Values estimated by a neural network for known or invented materials (not simulated directly):

Formula  Symmetry  Method  Predicted VBM–CBM gap [eV]
Bi16Se21S3  P3, No. 143  ML-hybrid DFT (HSE06)  1.20
BaBe3S4  I41/amd, No. 141  ML-DD-r2SCANH with spin-orbit coupling  4.15
CsAsO3  Cc, No. 9  ML-hybrid DFT (HSE06)  5.44
SrScO2  Pmn21, No. 31  ML-hybrid DFT (HSE06)  0.00
Lu9Mg3CrO19  C2, No. 5  ML-hybrid DFT (HSE06)  2.06
CsNa3Ca12Ag2Sb6O6  Pmm2, No. 25  ML-G0W0 with spin-orbit coupling  1.19
C9H14N2O2  P-3, No. 147  ML-hybrid DFT (HSE06)  5.37
GeSi7C8  R3m, No. 160  ML-HSEsol  2.73
Mn3Be3TlPO10  P6422, No. 181  ML-hybrid DFT (HSE06)  3.78
Ba3Cu2In2F16  P21, No. 4  ML-hybrid DFT (HSE06)  4.96
Cs3FrAu2Bi2  Pm, No. 6  ML-hybrid DFT (HSE06)  1.35
La3CuO5  P1, No. 1  ML-hybrid DFT (HSE06)  3.52
Ba2CBi  C2, No. 5  ML-DD-r2SCANH  1.14
HgMo4S8  Cmc21, No. 36  ML-hybrid DFT (HSE06)  1.35
K2Ca4NpTeCl12  P21, No. 4  ML-hybrid DFT (HSE06)  2.42
SiC2N2O6F6  P-3m1, No. 164  ML-hybrid DFT (HSE06)  4.72
CaLa2In3Te6  C2/m, No. 12  ML-hybrid DFT (HSE06)  0.00
InV2O5  C2/c  ML-hybrid DFT (HSE06)  1.79
Tl2Cr2NiRuO10  P-31c, No. 163  ML-hybrid DFT (HSE06)  1.46
Si5O9Se  P21, No. 4  ML-hybrid DFT (HSE06)  5.23
Al2F7  R3m, No. 160  ML-hybrid DFT (HSE06)  6.72
Ca2ZnBiTe  Cmc21, No. 36  ML-hybrid DFT (HSE06)  0.00
BeZn2N2  P-3m1, No. 164  ML-HSEsol  1.39
AgSbSe2  R-3, No. 148  ML-hybrid DFT (HSE06)  1.31